Machine-learning estimates, not calculations

When the magnesium–arsenic complex (Mg_Ga–As_O) in beta-Ga2O3 is calculated with ML-predicted hybrid DFT (HSE06) (remark: shallow levels aren't counted), the (4+/2+) level relative to the valence band maximum is 1.53 eV. When the chlorine–silicon complex (Cl_i–Si_O) in tetragonal GeO2 is calculated with ML-estimated hybrid DFT (HSE06) (remark: shallow levels aren't counted), the (3+/+) level relative to the valence band maximum is 1.8 eV. When Se on O's site next to Se on O's site in MgO in Fm-3m is calculated with ML-predicted hybrid DFT (HSE06) (remark: shallow levels aren't counted), the (2+/0) level relative to the valence band maximum is 1.64 eV. We ran ML-hybrid DFT (HSE06) on the vacancy–nitrogen complex (V_B–N_B) in h-BN in P63/mmc, No. 194 (remark: shallow levels aren't counted) and found that its (+/0) level relative to the valence band maximum is 1.39 eV. We ran surrogate hybrid DFT (HSE06) on Mg on W's site next to interstitial H in 2H-WSe2 in P63/mmc (remark: shallow levels aren't counted) and found that its (+/0) level relative to the valence band maximum is 0.03 eV. We ran estimated hybrid DFT (HSE06) on the nickel–yttrium complex (Ni_i–Y_Al) in alpha-Al2O3 (remark: shallow levels aren't counted) and found that its (−/2−) level relative to the valence band maximum is 7.98 eV. We ran ML-estimated hybrid DFT (HSE06) on the zirconium–zinc complex (Zr_Si–Zn_Si) in alpha-quartz SiO2 (remark: shallow levels aren't counted) and found that its (−/2−) level relative to the valence band maximum is 3.1 eV. We ran ML-hybrid DFT (HSE06) on Cd on Y's site next to interstitial K in cubic Y2O3 in Ia-3 (remark: shallow levels aren't counted) and found that its (2+/+) level relative to the valence band maximum is 0.45 eV. We ran ML-predicted hybrid DFT (HSE06) on the nitrogen–vacancy complex (N_i–V_Hf) in monoclinic HfO2 in P21/c, No. 14 (remark: shallow levels aren't counted) and found that its (5−/7−) level relative to the valence band maximum is 4.33 eV. When the chlorine–boron complex (Cl_i–B_C) in 4H-SiC is calculated with ML-estimated hybrid DFT (HSE06) (remark: shallow levels aren't counted), the (0/2−) level relative to the valence band maximum is 3.12 eV. When the scandium–lutetium complex (Sc_B–Lu_B) in cubic BAs is calculated with ML-hybrid DFT (HSE06) (remark: shallow levels aren't counted), the (+/0) level relative to the valence band maximum is 0.03 eV. When the antimony–fluorine complex (Sb_Cd–F_Te) in zinc-blende CdTe is calculated with ML-estimated hybrid DFT (HSE06) (remark: shallow levels aren't counted), the (2+/0) level relative to the valence band maximum is 1.03 eV.